Surrogate-model predictions for materials that may not exist (not first-principles results).

CuPa (P21/m, monoclinic) was studied in ML-DFT-r2SCAN, where its heat of formation equals 0.01 eV per atom.

Within ML-r2SCAN+rVV10, Pd8Bi9Sn3NiCu3 (P-31c, trigonal) is found to have a heat of formation of -0.18 eV per atom.

Within ML-r2SCAN+rVV10, Ra2In4O2SeS4Cl2 (Pm) is found to have a heat of formation of -1.63 eV per atom.

LiGe3SbTe5 (Cm) was studied in ML-DFT-r2SCAN, where its heat of formation equals -0.19 eV per atom.

Within ML-r2SCAN+U, HfNiO4 (P-3m1, trigonal) is found to have a heat of formation of -2.09 eV per atom.

Within ML-DFT-r2SCAN, Rh7Sc4P6 (Im-3m, cubic) is found to have a heat of formation of -1.21 eV per atom.

C10H12N6O (C2/c, monoclinic) was studied in ML-r2SCAN+rVV10, where its heat of formation equals -0.09 eV per atom.

Within ML-DFT-r2SCAN, InVTa3Sm3O16 (Pnma, orthorhombic) is found to have a heat of formation of -3.20 eV per atom.